Surrogate-model predictions

1. monoclinic hafnium oxide, complex of Re substituting for Hf and Be substituting for Hf: ML-estimated HSE06 (remark: shallow levels aren't counted) (+/0) CTL above the VBM 2.52 eV